# Estimates from a network trained on simulations for possibly hypothetical materials (not simulated directly)

With ML-r²SCAN, we obtain for ScNiSb2 (space group P4/nmm, #129) a bulk modulus B of 85 GPa.